Estimates, from a fitted model

Columns: ML-estimated volume modulus [GPa]; ML-estimated elastic modulus [GPa]; ML-estimated Debye θ [K]; ML-estimated volume per atom [Å^3]
IrO$_{3}$Te (Pnma, #62) = 140 168 330 12.73
Ca$_{0.9}$Sr$_{0.1}$SiO$_{3}$ = 100 130 580 13.03
KAg$_{2}$Ge$_{3}$ = 44 52 210 23.5
ErPdGe = 120 140 270 18.72
CoIn = 120 137 300 15.56
InCoBi3 = 54 55 150 25.6
Na$_{2}$SrNd$_{2}$Bi$_{2}$O$_{8}$ = 68 94 310 15.80
Ba$_{2}$La$_{2}$Fe$_{2}$Co$_{4}$N$_{13}$ = 110 132 380 13.98